Machine-learning estimates, not calculations

cubic HfC(100) grown on 3C-Ag(111); surrogate r²SCAN+rVV10; ideal work of separation (W_sep): 1.61 J/m2